Estimates, from a fitted model

For each compound: ML-estimated polycrystalline bulk modulus [GPa]; ML-estimated coefficient of thermal conductivity [W m⁻¹ K⁻¹]; ML-estimated formation enthalpy [eV/at.]
Ba2LiFeO6, 80 2.09 -2.17
Ca2YbGe2, 52 2.03 -0.75
V₁₀Zn₄₀Fe₄₀Co₁₀, 140 16.0 -0.09
Bi1.5Sb0.5Te3, 37 1.19 -0.15
Sr₂Gd₃ErO₈, 120 1.66 -3.61
YbSi₁.₉₈Rh₂B₀.₀₂, 180 25.1 -1.06
SbSe, 40 1.03 -0.23
NdCo₄Ge, 130 12.0 -0.32
Rb(CdP)2, 39 2.09 -0.40
CsO₃, 16 0.85 -0.68
SbSeCl, 26 1.10 -0.56
GeRe, 220 11.9 -0.08
Sr₂Mn₄Fe₃Sb₇, 51 1.60 -0.36
BC3Sn3Y, 90 19.9 -0.01
Tl₁.₂₃Cd₀.₇₇Mn₂O₇, 170 2.73 -1.52
CoKSi₃, 74 17.1 -0.20